Approximate values: calculated results with some random noise added.

Approximate r2SCAN meta-GGA metastable E(+3/+2) - E$_{VBM}$ for In$_{\mathrm{Zn}}$–V$_{\mathrm{O}}$ in zinc oxide (ZnO): about -0.35 eV.
For the energy of segregation to the interface from within Si$_{0.5}$Ge$_{0.5}$ for C substituting for Ge or Si at the interface between Si$_{0.5}$Ge$_{0.5}$ and the Ge(001) substrate (1.55×10¹⁴ cm⁻²) (remark: the alloy is an ordered stand-in), the approximate r2SCAN meta-GGA value is -0.10 eV.
According to approximate r²SCAN+rVV10 with HSE06 band edges, the E$_c$(Ca$_2$SiO$_4$) - E$_c$(Ga$_2$O$_3$) for a film of Ca$_2$SiO$_4$ (010) on rhombohedral Ga$_2$O$_3$ (01-12) equals about 1.13 eV.
According to approximate HSE06 hybrid DFT, the E$_{CBM}$ - E(+3/+2) for Lu$_{\mathrm{Hf}}$–N$_{\mathrm{O}}$ in m-hafnia (remark: the host may rearrange around Lu_Hf–N_O(+3); the host may rearrange around Lu_Hf–N_O(+2)) equals about 4.2 eV.
For the E$_c$(ZrNI) - E$_c$(BiTeI) of a ZrNI/BiTeI heterobilayer, approximate r²SCAN+rVV10 with HSE06 band edges yields 1.12 eV.
Here the partitioning energy (bulk In$_{0.5}$Ga$_{0.5}$P minus bulk GaAs) for Ge_Ga or Ge_In at the In$_{0.5}$Ga$_{0.5}$P/GaAs(001) interface (1.56×10¹⁴ cm⁻²) is given by approximate r2SCAN meta-GGA as about 0.18 eV.
The predicted ΔE$_{seg}$ (bulk reference) for B in a void of the film (site 2, with 1 Ti as neighbours) at a contact of amorphous Ti0.33(Si,Ge)0.67 on Si0.5Ge0.5, sample 4, using approximate HSE06 (VASP, unrelaxed), is -0.7 eV.
We consider interstitial Co diffusion in zircon-type hafnium silicate (I4$_1$/amd, neutral charge state, unpaired electrons: 1), for which the approximate HSE06 hybrid DFT energy barrier for migration along [0 0 1] is about 0.0 eV.
